HfZn2 on InAlP2(110) by ML-r²SCAN → specific interface energy γ_i 0.3 J/m2
F-terminated diamond (111)–YS interface by ML-r²SCAN → specific interface energy γ_i -5.3 J/m2
GaN (000-1)–Ti5Si3 interface by ML-r²SCAN → specific interface energy γ_i 0.4 J/m2
Ga2AsP (001)–AuCu3 interface by ML-r²SCAN → specific interface energy γ_i 1.0 J/m2
Ga2AsSb (110)–YB12 interface by ML-r²SCAN → specific interface energy γ_i 1.5 J/m2
β-Ga2O3 (-201)–MgEr interface by ML-r²SCAN → specific interface energy γ_i -6.3 J/m2
Mo2B on ZnS(110) by ML-r²SCAN → specific interface energy γ_i 1.7 J/m2
CuAl on Si(001), with segregated Ir by ML-r²SCAN → specific interface energy γ_i 0.7 J/m2
α-Ga2O3 (11-20)–TiC interface by ML-r²SCAN → specific interface energy γ_i -3.2 J/m2
AlGaN2 (000-1)–Ru interface by ML-r²SCAN → specific interface energy γ_i 2.6 J/m2
SiGe (110)–RhAs interface by ML-r²SCAN → specific interface energy γ_i 0.3 J/m2
CdTe (110)–Pt3In interface by ML-r²SCAN → specific interface energy γ_i 0.7 J/m2